Machine-learning estimates, not calculations

## ZnO(11-20)/SrCaSn(001) stack
surrogate r2SCAN+rVV10 results
ideal work of separation: 1.5 J/m²

## TbHg(111)/HoMg(100) stack
surrogate r2SCAN+rVV10 results
ideal work of separation: 2.2 J/m²

## trigonal GeO2(10-11)/InSbS3(001) stack
surrogate r2SCAN+rVV10 results
ideal work of separation: 0.8 J/m²

## FeSn(20-21)/triclinic HfZrO4(101) [baddeleyite (-101)] stack
surrogate r2SCAN+rVV10 results
remark: this method failed a lab check: work of separation
ideal work of separation: 0.9 J/m²

## I-42m V3S(100) on Pm-3m TmIn3(100)
surrogate r2SCAN+rVV10 results
ideal work of separation: 2.8 J/m²

## NiMnSb(100)/SrBiO3(10-1) stack
surrogate r2SCAN+rVV10 results
remark: this method failed a lab check: work of separation
ideal work of separation: 3.1 J/m²

## LaSe(100)/YNi2(111) stack
surrogate r2SCAN+rVV10 results
ideal work of separation: 1.8 J/m²

## CuAu(101)/Li3As(10-11) stack
surrogate r2SCAN+rVV10 results
remark: this method failed a lab check: work of separation
ideal work of separation: 1.3 J/m²